Estimated by a model fitted to DFT

{"formula": "Imma zinc orthostannate (010) [spinel (110)]/Pnma barium cerate (001)", "xc": "estimated r²SCAN+rVV10", "W_sep [J m-2]": 1.84}